Properties predicted by machine learning for possibly hypothetical materials

ThOS (P4/nmm) | ML-DFT-r2SCAN | electron effective mass: 0.46 mₑ